ML-r²SCAN+rVV10 shifted to the HSE06 gap gives tetragonal HfRa₂Se₂S₂ (No. 139) a refractive index at 589 nm (along c) of 2.8.
ML-r²SCAN shifted to the HSE06 gap predicts that monoclinic CeCN₂Cl (No. 8) has a refractive index at 589 nm (along c) of 2.0.
ML-r²SCAN+rVV10 shifted to the HSE06 gap gives Al2GeTe (I-42d) a refractive index at 589 nm (along c) of 3.7.
ML-r²SCAN+rVV10 shifted to the HSE06 gap gives monoclinic Np₂Na₂SbPS₈ (No. 10) a refractive index at 589 nm (along c) of 2.7.
ML-r²SCAN shifted to the HSE06 gap predicts that orthorhombic SbAsO₄ (No. 63) has a refractive index at 589 nm (along c) of 2.0.
ML-r²SCAN shifted to the HSE06 gap predicts that orthorhombic V₂Ca₂BaO₈ (No. 36) has a refractive index at 589 nm (along c) of 2.0.
ML-r²SCAN+rVV10 shifted to the HSE06 gap gives Rb2Sc2Mn2Te3Se3 (P2) a refractive index at 589 nm (along c) of 2.7.
ML-r²SCAN+U shifted to the HSE06 gap gives CuNiAlCl6 (P-31c) a refractive index at 589 nm (along c) of 1.9.
ML-r²SCAN shifted to the HSE06 gap predicts that orthorhombic Ta₂CaO₆ (No. 31) has a refractive index at 589 nm (along c) of 2.2.
ML-r²SCAN+rVV10 shifted to the HSE06 gap gives rhombohedral ZrY₃Cs₃S₈ (No. 166) a refractive index at 589 nm (along c) of 2.2.
ML-r²SCAN+rVV10 shifted to the HSE06 gap gives trigonal MnZnBa₂O₂Te₂ (No. 156) a refractive index at 589 nm (along c) of 2.3.
ML-r²SCAN shifted to the HSE06 gap predicts that AuAl5Se8 (P42nm) has a refractive index at 589 nm (along c) of 2.7.